Surrogate-model predictions

film of Li2ZrF6(10-10) on KErTe2(10-14)
functional: ML-r2SCAN+rVV10
work of separation W_sep: 0.51 J m-2

film of hexagonal NbN(10-10) on InGaO3(11-20)
functional: ML-r2SCAN+rVV10
remark: this method failed a lab check: work of separation
work of separation W_sep: 1.11 J m-2

CoAl(110) on top of orthorhombic perovskite-type LaGaO3(100)
functional: ML-r2SCAN+rVV10
remark: this method failed a lab check: a work of adhesion's change between two substrates
work of separation W_sep: 1.67 J m-2

film of NaLuS2(10-14) on Cu3VSe4(110)
functional: ML-r2SCAN+rVV10
work of separation W_sep: 0.81 J m-2

Fd-3m Si(111) on R-3 ZnTiO3(0001)
functional: ML-r2SCAN+rVV10
work of separation W_sep: 1.42 J m-2

Ce(111) on top of Sr-terminated cubic perovskite-type SrMoO3(001)
functional: ML-r2SCAN+rVV10
remark: this method has passed no lab check, and failed one on pairs that react
work of separation W_sep: 1.78 J m-2

film of SrAg5(0001) on Tm(0001)
functional: ML-r2SCAN+rVV10
work of separation W_sep: 2.56 J m-2

film of WB(001) on LiTl(110)
functional: ML-r2SCAN+rVV10
work of separation W_sep: 1.99 J m-2

film of In(001) on Ni3Si(100)
functional: ML-r2SCAN+rVV10
work of separation W_sep: 3.39 J m-2

Al(111) on top of FeSi-type CoSi(001)
functional: ML-r2SCAN+rVV10
remark: this method has passed no lab check, and failed one on pairs that react
work of separation W_sep: 2.74 J m-2

P-6m2 WN(10-10) on Pm-3m ZrIr3(111)
functional: ML-r2SCAN+rVV10
work of separation W_sep: 2.6 J m-2

film of LaMg(110) on Pt6Si5(001)
functional: ML-r2SCAN+rVV10
work of separation W_sep: 3.36 J m-2

P4/mmm NbRu(111) on C2/m Nb2Se(100)
functional: ML-r2SCAN+rVV10
work of separation W_sep: 2.95 J m-2

film of NbAu2(11-20) on TaN(10-11) [P-6m2]
functional: ML-r2SCAN+rVV10
work of separation W_sep: 4.31 J m-2

Ru(0001) on top of calcite-type CaCO3(10−14)
functional: ML-r2SCAN+rVV10
remark: this method failed a lab check: a work of adhesion's change between two substrates
work of separation W_sep: 0.85 J m-2

film of Fe4N(111) on Rh2P(111)
functional: ML-r2SCAN+rVV10
work of separation W_sep: 3.69 J m-2